formula, space group, theory, elastic shear modulus [GPa]
W3Ba4S7, "Fm-3m, No. 225", ML-r2SCAN, 20.9
Ni4Ta2O9, C2, ML-r2SCAN, 74